# A fitted model's guesses for real and hypothetical materials (not calculations)

ML-HSE06 run on monoclinic Zn₂₆HgTe₂₇ (Cm) finished: estimated bandgap = 1.99 eV
ML-HSE06 run on Fr2OsBr6 (Imm2) finished: estimated bandgap = 1.42 eV
ML-HSE06 run on monoclinic Eu₄YbO(BO₃)₃ (Cm) finished: estimated bandgap = 0.69 eV
ML-HSE06 run on rhombohedral Mg₆MnHg₃As₃ (R3̄) finished: estimated bandgap = 0.00 eV